Approximate values from a learned model for materials that may not exist:

Crystal & Symmetry & Theory & Daylight through a 10 nm film [%] \\
\hline
tetragonal Zr$_{5}$Zn$_{4}$Al$_{4}$ & I4/m & ML-DFT-r2SCAN & 25.5 \\
tetragonal BaPt$_{3}$Ge & P4mm & ML-DFT-r2SCAN & 23.0 \\